NiAl(110) on SrO-ended SrTiO3(001) (cubic perovskite structure) by ML-r2SCAN+rVV10 (remark: this method failed a lab check) => ideal work of separation 1.0 J/m^2
Ta(110) coating on WO2(100) by ML-r2SCAN+rVV10 (remark: this method failed a lab check) => ideal work of separation 3.1 J/m^2